Learned estimates of DFT results for real and hypothetical materials (not calculations):

Formula, Theory, Interfacial dipole shift [eV]
"P4̄m2 InGaSb₂(100) [zincblende (110)]/I4/mmm Sm₂O₂Te(101) stack, lattice match 3", ML-r2SCAN+rVV10, 1.61
Fm-3m PbS(111) on P6322 BaAl2O4(0001), ML-r2SCAN+rVV10, -0.17
P2₁3 CoSi(111)/P2₁/m HfSe₃(001) stack, ML-r2SCAN+rVV10, -0.05
"P4₂/mnm SnO₂(100)/P6₃/mmc BN(0001) stack, lattice match 2", ML-r2SCAN+rVV10, 0.34
F4̄3m BP(110)/Pn3̄m Cu₂O(111) stack, ML-r2SCAN+rVV10, 0.55
P21/m TiSe3(001) on Fm-3m SrF2(111), ML-r2SCAN+rVV10, -0.04
Pm3̄m TbHg(100)/P3̄m1 CaMg₂Bi₂(0001) stack, ML-r2SCAN+rVV10, 0.34
P4/nmm LaCuOS(101)/C2/m SrBi₂O₄(100) stack, ML-r2SCAN+rVV10, 0.79
P6₃/mmc Re(101̄0)/Fm3̄m TbN(100) stack, ML-r2SCAN+rVV10, 2.02
P3₁21 GaAsO₄(0001)/P6₃/mmc MoO₂(0001) stack, ML-r2SCAN+rVV10, 0.92
P4₂/mnm MgF₂(100)/R3̄m KErS₂(0001) stack, ML-r2SCAN+rVV10, 1.02
"Fm-3m LaBi(100) on R-3 Ba2BiSbO6(01-12), fit 3", ML-r2SCAN+rVV10, 1.80
P6₃/mmc MnTe(112̄0)/R3̄m RbLaSe₂(112̄0) stack, ML-r2SCAN+rVV10, 1.37
P63mc AlN(0001)A on I-4m2 KGa3(110), ML-r2SCAN+rVV10, 0.27
P3̄m1 MgCl₂(0001)/Pnma Sr₃SiO(010) stack, ML-r2SCAN+rVV10, 0.20
Pnma Co₂Si(101)/C222₁ Y₃TaO₇(110) stack, ML-r2SCAN+rVV10, 1.34
Fm3̄m Cs₂SnCl₆(110)/P4̄3m Cu₃TaSe₄(110) stack, ML-r2SCAN+rVV10, -0.13
P4̄m2 AlGaAs₂(100) [zincblende (110)]/P6₃/mmc CuScO₂(101̄0) stack, ML-r2SCAN+rVV10, 0.94
Pnma SrZrO3(010) on P-3c1 Mg4Ta2O9(0001), ML-r2SCAN+rVV10, 0.89
R-3m PtCoO2(01-12) on I-42d AgGaS2(101), ML-r2SCAN+rVV10, -0.22
Pm3̄m TbHg(100)/Pnnm CaBr₂(110) stack, ML-r2SCAN+rVV10, -0.33
I4̄2d ZnGeP₂(100)/F4̄3m GaAs(100) stack, ML-r2SCAN+rVV10, -0.42
I41/amd Mo2N(001) on Pm-3m Ca3PN(110), ML-r2SCAN+rVV10, 2.28
P4₂/mnm MnO₂(110)/I4̄2d AgAlTe₂(110) stack, ML-r2SCAN+rVV10, 1.52
F4̄3m ZnTe(111)A/Pnma YScO₃(110) stack, ML-r2SCAN+rVV10, 1.62
R3̄m RbSmO₂(0001)/P4₂/mnm TiO₂(110) stack, ML-r2SCAN+rVV10, -3.61
I4/mmm Ba₄As₂O(001)/Pcca BiGaO₃(010) stack, ML-r2SCAN+rVV10, 0.31
R-3m MgAl2Se4(0001) on Pnnm CaBr2(010), ML-r2SCAN+rVV10, -0.08
I4/mcm TlSe(100)/P6₃mc CdS(101̄0) stack, ML-r2SCAN+rVV10, -0.33
P4₂/mnm ZnF₂(100)/Pa3̄ FeS₂(100) stack, ML-r2SCAN+rVV10, 0.74
P6₃/mmc InGaO₃(0001)/Pnna BiNbO₄(100) stack, ML-r2SCAN+rVV10, 0.02
F4̄3m InP(110)/P4/nmm Ba₂OTe(001) stack, ML-r2SCAN+rVV10, 1.32